crystal, symmetry, case, functional, remark, result
AlAuNi, "C2/m, #12", -, ML-r²SCAN, -, colour CIELAB (L*) 78.6
Ag₃AuF₆Ni, "P2, #3", -, ML-r²SCAN, -, vibrational free energy (50 K) 36.0 meV/atom
B₆CaO₁₂Ra₂, "R-3, #148", -, ML-r²SCAN shifted to the HSE06 gap, -, Abbe number 70
hexagonal ThNi₂(10-11)/hexagonal AlN(11-20) stack, -, -, ML-r²SCAN+rVV10 with HSE06 band edges, this method failed a lab check, hole barrier 2.99 eV
CdSe/In₀.₃₇₅Ga₀.₆₂₅As₀.₀₆₂₅Sb₀.₉₃₇₅ heterojunction on a (110) InP substrate, -, -, ML-HSE06 + spin-orbit coupling, -, predicted second layer's gap 0.306 eV
InGaSe, R3, -, ML-r²SCAN+rVV10, -, reflectance (450 nm) 54.3 %
BaNi4As2, R-3m, -, ML-r²SCAN, -, least unscreened plasma energy over polarisations 1.34 eV
film of cubic BaO(100) on tetragonal CuAlS₂(103), -, -, ML-r²SCAN+rVV10, -, interface dipole -2.19 eV
Mn₄O₉Sb₂, "I-43m, #217", -, ML-r²SCAN, -, magnon bandwidth 21.2 meV
Rb₄S₈ScY₃, "R-3m, #166", -, ML-r²SCAN + spin-orbit coupling, -, r2SCAN gap with the coupling 2.39 eV
P₂SrTa₂, "I4/mmm, #139", -, ML-r²SCAN, -, universal anisotropy index 1.81
La₄MgZn₂, "R-3m, #166", -, ML-r²SCAN, -, permittivity at 633 nm (ε2) 21.0
Ge₄O₁₀Zn, "Amm2, #38", -, ML-r²SCAN+U, -, vibrational free energy (100 K) 76.1 meV/atom
La₃Pt₄Si₄, "Immm, #71", -, ML-r²SCAN, -, reflectance (633 nm) 44.9 %
Ag₇Rh₂, "P-3, #147", -, ML-r²SCAN, -, interband ε2 (5 eV) 4.42
GaMn₂Rh₄Si, "R-3m, #166", -, ML-r²SCAN, -, states at Fermi level with spin-orbit coupling 0.192 per eV per atom
Mn2SHfO6, R3, at 300 K, ML-r²SCAN+U, -, median speed (heat carriers) 2.76 km/s
Ag₃NbSe₄, "P-43m, #215", -, ML-r²SCAN + spin-orbit coupling, -, valence spin splitting 0.03 meV
ZrSc2Al, P4mm, -, ML-r²SCAN, -, predicted band gap with spin-orbit coupling 0.01 eV
ordered GeTe₀.₅Se₀.₅, "R3m, #160", -, ML-HSE, -, reflectance below the gap 0.332
Al₃AuY, "I4mm, #107", -, ML-r²SCAN, -, elastic constant (C13) 77 GPa
cubic Cs₂PbCl₆(111)/orthorhombic InPO₄(112) junction, -, -, ML-r²SCAN+rVV10 with HSE06 band edges, -, conduction offset (film less substrate) -2.16 eV
CuSeO4, P21/m, neutral O vacancy, ML-r²SCAN, -, change of the net moment by a vacancy 0.007 μB
Hf3TaSb2As9O36, P-3m1, -, ML-r²SCAN shifted to the HSE06 gap, -, birefringence at 589 nm 0.0127